# Values estimated by a neural network (not simulated directly)

When the Cuᵢ defect in BaZrO₃ in Amm2, No. 38 is calculated with an ML model of the study of a defect (r2SCAN, against HSE06's band edges) (remark: further charges may be stable), the E_form (mid-gap Fermi level, growth conditions favoring the defect) is 3.00 eV. When the Nᵢ defect in Bi₂Te₂Se in R3̄m, No. 166 is calculated with an ML model of the study of a defect (r2SCAN+rVV10, against HSE06's band edges) (remark: further charges may be stable), the E_form (mid-gap Fermi level, growth conditions favoring the defect) is 3.78 eV. When the Clᵢ defect in GeO₂ in Pbcn, No. 60 is calculated with an ML model of the study of a defect (r2SCAN, against HSE06's band edges) (remark: further charges may be stable), the E_form (mid-gap Fermi level, growth conditions favoring the defect) is 8.44 eV. We ran ML-r2SCAN with HSE06 band edges on the Al_Th defect in ThOSe in P4/nmm, No. 129 (Δμ at the growth limit of lowest defect ΔHf) (remark: further charges may be stable) and found that its defect formation energy at mid-gap is 2.15 eV. We ran ML-r2SCAN+rVV10 with HSE06 band edges on Sr on K's site in K5AuP2 in P63/mmc (in the growth that favours it most) (remark: further charges may be stable) and found that its defect formation energy at mid-gap is 0.25 eV. We ran an ML model of the study of a defect (r2SCAN, against HSE06's band edges) on the Brᵢ defect in SrCa₂TeO₆ in P2₁/c, No. 14 (remark: further charges may be stable) and found that its E_form (mid-gap Fermi level, growth conditions favoring the defect) is 5.30 eV. When the P_Te defect in Ga₅P₃Te₃ in Pmm2, No. 25 (Δμ at the growth limit of lowest defect ΔHf) is calculated with ML-r2SCAN with HSE06 band edges (remark: further charges may be stable), the defect formation energy at mid-gap is 0.22 eV. We ran an ML model of the study of a defect (r2SCAN, against HSE06's band edges) on interstitial H in Ca4GeN4 in P21/c (remark: further charges may be stable) and found that its E_form (mid-gap Fermi level, growth conditions favoring the defect) is 0.18 eV.